| compound | theory | remark | n-type Schottky barrier [eV] |
|---|---|---|---|
| LiPb(101̄1) deposited on hexagonal BN(0001) | ML-r2SCAN+rVV10 with HSE06 band edges | this method failed a lab check | 1.56 |
| NiTe₂(0001) deposited on BaO₂H₂(001) | ML-r2SCAN+rVV10 with HSE06 band edges | this method failed a lab check | 4.72 |
| Li(100) deposited on K₃Sb(101̄1) | ML-r2SCAN+rVV10 with HSE06 band edges | this method failed a lab check | -0.31 |
| Pm-3m NdZn(100) on Fm-3m SrO(100) | ML-r2SCAN+rVV10 with HSE06 band edges | this method failed a lab check; 4f levels left out | 1.12 |
| CrB₄(100) deposited on Nb₂O₅(100) | ML-r2SCAN+rVV10 with HSE06 band edges | this method failed a lab check | 0.46 |
| PrHg(110) deposited on PbCl₂(001), fit 3 | ML-r2SCAN+rVV10 with HSE06 band edges | this method failed a lab check; 4f levels left out | 0.54 |
| Mo(111) deposited on CuSbS₂(001) | ML-r2SCAN+rVV10 with HSE06 band edges | this method failed a lab check | 0.69 |
| P-6m2 WN(10-12) on R-3c ScBO3(10-14) | ML-r2SCAN+rVV10 with HSE06 band edges | this method failed a lab check | 1.80 |
| YAg(110) deposited on La₂Si₂O₇(011) | ML-r2SCAN+rVV10 with HSE06 band edges | this method failed a lab check | 1.94 |
| CoPt(101) deposited on Bi₂Se₃(0001), fit 2 | ML-r2SCAN+rVV10 with HSE06 band edges | this method failed a lab check | -0.75 |
| WSi₂(001) deposited on CuGaO₂(011̄2) | ML-r2SCAN+rVV10 with HSE06 band edges | this method failed a lab check | 0.78 |
| Pm-3m NbIr3(100) on Fm-3m GeTe(100) | ML-r2SCAN+rVV10 with HSE06 band edges | this method failed a lab check | 0.36 |
| LaPb₃(111) deposited on SrCaSn(101) | ML-r2SCAN+rVV10 with HSE06 band edges | this method failed a lab check | 0.25 |
| Li(111) deposited on ZnTe(110) | ML-r2SCAN+rVV10 with HSE06 band edges | this method failed a lab check | 0.77 |
| TiGe₂(010) deposited on CaAgP(101̄0) | ML-r2SCAN+rVV10 with HSE06 band edges | this method failed a lab check | 0.02 |
| LaPt₂(111) deposited on SiO₂(101) [P4₁2₁2] | ML-r2SCAN+rVV10 with HSE06 band edges | this method failed a lab check | 2.49 |
| MgAu(100) deposited on Gd₂Ti₂O₇(100) | ML-r2SCAN+rVV10 with HSE06 band edges | this method failed a lab check; 4f levels left out | 0.40 |
| Cu(111) deposited on tetragonal BaTiO₃(210) | ML-r2SCAN+rVV10 with HSE06 band edges | this method failed a lab check | 0.27 |
| Fm-3m Ag(110) on Fm-3m NaCl(110) | ML-r2SCAN+rVV10 with HSE06 band edges | this method failed a lab check | 2.48 |
| Bi₄Se₃(0001) deposited on hexagonal GaN(101̄0) | ML-r2SCAN+rVV10 with HSE06 band edges | this method failed a lab check | 1.45 |
| YPd₃(110) deposited on cubic ZnS(110) | ML-r2SCAN+rVV10 with HSE06 band edges | this method failed a lab check | 1.60 |
| TbHg(100) deposited on ZnSe(110) | ML-r2SCAN+rVV10 with HSE06 band edges | this method failed a lab check; 4f levels left out | 0.44 |
| Ta₃S₂(010) deposited on GeSe(100) | ML-r2SCAN+rVV10 with HSE06 band edges | this method failed a lab check | 1.09 |
| Ta₂C(101̄0) deposited on AlInAs₂(100) [zincblende (110)], fit 2 | ML-r2SCAN+rVV10 with HSE06 band edges | this method failed a lab check | 0.58 |